Surrogate-model predictions

InGaZnO4 in P2/m, Sr on the In sublattice in the first coordination shell of the V_O defect, an ordered alloy by surrogate HSE06 -> charge-neutral pair binding energy 2.55 eV
wurtzite GaN in P63mc, substitutional Mn on the Ga site and S at a site normally held by N side by side by surrogate HSE06 -> binding energy (positive if they attract) (Mn_Ga(+1) + S_N(+1) → Mn_Ga–S_N(+2)) -0.12 eV
α-Al2O3, Sn at a site normally held by Al and substitutional Be on the Al site side by side by ML-predicted HSE06 -> reaction energy gain for Be_Al(-1) + Sn_Al(-1) → Be_Al–Sn_Al(-2) -0.11 eV
wurtzite AlN, P on Al's site next to a vacancy of Al by ML-HSE06 (remark: shallow levels aren't counted) -> position of the +1/0 level above the VBM 1.68 eV
ZnTe, interstitial Br carrying total charge -1, zinc-blende by ML-r2SCAN -> hopping barrier for long-range diffusion 1 eV
hexagonal La2O3 in P-3m1, B on La's site next to interstitial O by ML-predicted HSE06 -> binding energy associated with B_La(0) + O_i(+2) → B_La–O_i(+2) 0.54 eV
HfO2 in Pca21, nearest-neighbour pair of a single Li atom replacing Hf and an extra H atom between lattice sites by estimated HSE06 -> binding energy (positive if they attract) (Li_Hf(-3) + H_i(+1) → Li_Hf–H_i(-2)) 1.48 eV
4H-SiC, substitutional N on the Si sublattice next to a S atom occupying a C site by surrogate HSE06 -> energy gain upon N_Si(-1) + S_C(+1) → N_Si–S_C(0) 2.87 eV
bulk 2H-WSe2, F_Se-O_Se pair by ML-estimated HSE06 -> binding energy (positive if they attract) (Fermi level at mid-gap) 0.36 eV
GeO2 in P3121, O-site C with an adjacent O vacancy in the 0 charge state, α-quartz by estimated HSE06 -> migration barrier 3.17 eV
α-quartz SiO2, single Zr atom replacing Si as a nearest neighbour of Ag occupying one Si site by ML-predicted HSE06 -> binding energy (positive if they attract) (Ag_Si(0) + Zr_Si(0) → Ag_Si–Zr_Si(0)) 0.75 eV
InGaAs2, As-site Se with an adjacent As vacancy in charge state -2, ordered zinc-blende by surrogate r2SCAN -> long-range migration barrier 2.72 eV
ZrO2, diffusing In interstitials, q = +3, tetragonal by ML-predicted r2SCAN -> migration barrier 2.06 eV
zinc-blende AlAs, single Cr interstitial paired with Ti at a site normally held by Al at nearest-neighbour distance by surrogate HSE06 (remark: shallow levels aren't counted) -> position of the 0/-1 level above the VBM 1.96 eV
HfZrO4 in Pc, Se on O's site next to a vacancy of Hf, an ordered alloy by ML-predicted HSE06 (remark: shallow levels aren't counted) -> transition level above valence band (+2/0) 1.97 eV
cuprite Cu2O, In atom occupying a Cu site paired with a Zr atom occupying a Cu site by ML-estimated HSE06 -> binding energy of the pair in charge state +2 -0.34 eV